Surrogate-model predictions

Compound & Method & Remark & W_sep [J/m2] \\
\hline
TaSi2(10-11) (P6_422)/Li2Te(111) (Fm-3m) junction & ML-predicted r²SCAN+rVV10 & this method failed a lab check: work of separation & 0.67 \\